compound; symmetry; method; interband ε2 (0.75 eV)
Nb₂AlTcGeRh; Pmmm; ML-r²SCAN; 37.7
GaRh₄Mg₃; P4/mmm; ML-r²SCAN; 22.4
Ir₂NiGa₂InBa₃; C222; ML-r2SCAN+rVV10; 31.1
Pd₂SrGe₆; P6/mmm; ML-r²SCAN; 53
ZrTiCS; P63mc; ML-r²SCAN; 45.4
Mo₄W₅Ta₄; C2/m; ML-r²SCAN; 40.8
Sn₆HfMg₂; Immm; ML-r²SCAN; 58
Sn₇Zn₄Y₄; I-42m; ML-r²SCAN; 43.8
Ir₈W; Amm2; ML-r²SCAN; 80
Ni₃Ba₄; P6₃/mmc; ML-r²SCAN; 29.9
La₆SbAs₂P₃; C2/m; ML-r²SCAN; 9.5
Cu₂Ca₃Si₃; Cmcm; ML-r²SCAN; 17.4
Ir₅Mo; Cmmm; ML-r²SCAN; 101
Pt₁₅Bi₃Fe₁₂Mg₂Y₂₇; P1; ML-r²SCAN; 42.6
AlZr3Ir4; Pmmm; ML-r²SCAN; 32.5
Ir₅PtBa; P4/mmm; ML-r²SCAN; 67